Machine-learning estimates for materials that may not exist (not calculations):

ML-r2SCAN run on orthorhombic Ru2IrO6 (ruthenium iridium oxide) in Pmma finished: shear elastic modulus = 114 GPa
ML-r2SCAN with HSE06 band edges run on Ba2CaWO6 in I4/m, La on Ca's site, in the growth that favours it most (remark: further charges may be stable) finished: E_form (EF at midgap) = -1.2 eV
an ML model of a learned potential run on amorphous Ge42Ga13S45 finished: dens. = 3.8 g cm⁻³
ML-r2SCAN+rVV10 run on tetragonal Fr3ZnBr5 (francium zinc bromide) in I4/mcm, (100) surface plane finished: E_vac − E_VBM = 5.7 eV